Approximate values from a learned model for possibly hypothetical materials (not simulated directly).

GaMo4Rh5 (Pmmm, no. 47) by ML-r2SCAN → resistivity times mean free path along worst axis 18.8 ×10⁻¹⁶ Ω m²
ScYSbTe (R3m) by ML-r2SCAN+rVV10 → resistivity times mean free path along worst axis 44.1 ×10⁻¹⁶ Ω m²
TiAu3Al2 (P6_3/mmc, no. 194) by ML-r2SCAN → resistivity times mean free path along worst axis 29.4 ×10⁻¹⁶ Ω m²
Mg2Fe12P7 (P-6, no. 174) by ML-r2SCAN → resistivity times mean free path along worst axis 81 ×10⁻¹⁶ Ω m²
Zr3Ni3PdAs4 (Pm, no. 6) by ML-r2SCAN → resistivity times mean free path along worst axis 184 ×10⁻¹⁶ Ω m²
Sr2Ga4AgAl3 (P-4m2, no. 115) by ML-r2SCAN → resistivity times mean free path along worst axis 46.0 ×10⁻¹⁶ Ω m²
HfPt5In2 (I4/mmm, no. 139) by ML-r2SCAN → resistivity times mean free path along worst axis 30.1 ×10⁻¹⁶ Ω m²
ZrAuP2 (P4/nmm, no. 129) by ML-r2SCAN → resistivity times mean free path along worst axis 34.7 ×10⁻¹⁶ Ω m²
Ba3ZrOs2O9 (P63/mmc) by ML-r2SCAN → resistivity times mean free path along worst axis 270 ×10⁻¹⁶ Ω m²
Lu4GeSe3 (Cmmm) by ML-r2SCAN → resistivity times mean free path along worst axis 21.1 ×10⁻¹⁶ Ω m²
Ti5In2Al (I4/mmm, no. 139) by ML-r2SCAN → resistivity times mean free path along worst axis 34.7 ×10⁻¹⁶ Ω m²
HfTaSn (Fmmm, no. 69) by ML-r2SCAN → resistivity times mean free path along worst axis 30.0 ×10⁻¹⁶ Ω m²
Y2GaAl (P2_1/m, no. 11) by ML-r2SCAN → resistivity times mean free path along worst axis 32.5 ×10⁻¹⁶ Ω m²
Er2Ti4Cu3C3 (C2/c, no. 15) by ML-r2SCAN → resistivity times mean free path along worst axis 31.7 ×10⁻¹⁶ Ω m²
YCrGeMoC (C2/m, no. 12) by ML-r2SCAN → resistivity times mean free path along worst axis 49.9 ×10⁻¹⁶ Ω m²
Ba2SnGe2 (P4/mbm, no. 127) by ML-r2SCAN → resistivity times mean free path along worst axis 35.2 ×10⁻¹⁶ Ω m²
MnNb2N3 (Immm, no. 71) by ML-r2SCAN → resistivity times mean free path along worst axis 34.8 ×10⁻¹⁶ Ω m²
CuZrSnS3 (Pmma, no. 51) by ML-r2SCAN+rVV10 → resistivity times mean free path along worst axis 161 ×10⁻¹⁶ Ω m²
V2Nb2C3 (C2/m, no. 12) by ML-r2SCAN → resistivity times mean free path along worst axis 15.6 ×10⁻¹⁶ Ω m²
ZrMn5Sb (P4/mmm, no. 123) by ML-r2SCAN → resistivity times mean free path along worst axis 27.1 ×10⁻¹⁶ Ω m²
TiPt3Ga (C2/c, no. 15) by ML-r2SCAN → resistivity times mean free path along worst axis 36.0 ×10⁻¹⁶ Ω m²
ZrRh2Sb2 (Pmmn, no. 59) by ML-r2SCAN → resistivity times mean free path along worst axis 52 ×10⁻¹⁶ Ω m²
ZrFeTe (Imma, no. 74) by ML-r2SCAN → resistivity times mean free path along worst axis 45.2 ×10⁻¹⁶ Ω m²
Sc4BiSe2 (Cmcm) by ML-r2SCAN → resistivity times mean free path along worst axis 46.7 ×10⁻¹⁶ Ω m²